Estimates, from a fitted model

# ML-estimated band gap energy [electronvolts]; ML-estimated room-temperature thermal conductivity [W/(m K)]; ML-estimated highest Γ-point phonon frequency [cm⁻¹]; ML-estimated enthalpy of formation ΔH_f [eV/atom]
Bi₂PSi₆ = 0.44 6.4 495 0.01
FePSe = 0.29 12.6 457 -0.43
MgBi₂O₄ (magnesium bismuth oxide) = 2.8 2.16 638 -1.73
Ba3Sc2O5S = 4.0 2.10 667 -3.34
Zn₀.₉₉Be₀.₀₁Al₂Se₄ (zinc beryllium aluminum selenide) = 3.4 3.24 392 -1.04
BaCu₂NiS₀.₈Se₃.₂ = 0.72 1.09 326 -0.76
Lu₂MnO₄ (lutetium manganese oxide) = 3.8 4.82 641 -3.35
SrRe₀.₉Mn₀.₁H₉ (strontium rhenium manganese hydride) = 3.3 2.06 2101 -0.21
CsLi5Te3 = 3.0 1.60 344 -1.19
LaEuTe₃ (lanthanum europium telluride) = 0.71 1.02 144 -1.72
Br₄CrNa₂O₁₄ = 2.9 1.26 920 -0.49
FeGd(WS3)3 = 1.2 4.59 454 -0.99
Li₄.₈Ga₀.₂TeO₆ = 4.6 2.99 713 -2.04
AsHg₃IO₄ = 2.6 0.88 756 -0.80
Cd2TeSe = 1.4 3.36 177 -0.60
CdNd₂O₆Ti = 3.4 2.21 686 -3.18